Surrogate-model predictions

compound, theory, remark, work of separation [J/m2]
Pm-3m YAg(110) on R-3m RbHoS2(10-14), estimated r²SCAN+rVV10, this method failed a lab check: work of separation, 1.18
Pnma Cr3C (010)/Fd-3m YRh2 (111) interface, estimated r²SCAN+rVV10, -, 4.3